Estimates, from a fitted model

Columns: ML-estimated band gap energy [eV]; ML-estimated T_m [kelvin]; ML-estimated formation energy [eV/at.]; ML-estimated hardness [GPa]; ML-estimated electronic dielectric constant
Ce5Si3N9 is 2.8 2205 -1.7 14.2 6.2
InIrS (P21/c) is 1.0 1464 -0.52 6.1 13.6
Sr3Sb2 is 1.2 1695 -1.1 1.58 9.0
TlSr2(OH)7 is 3.8 841 -1.6 1.62 2.99
Y4TiSe3.2S0.8O4 is 0.47 1867 -2.9 4.89 6.6
Sr0.98La0.02SnO3 is 4.4 2197 -2.6 9.3 3.82
CeO0.5Se1.5 is 1.2 1757 -2.4 3.54 9.0
Cs1.7Rb0.3TiAg2S4 is 2.4 1200 -1.1 1.84 4.73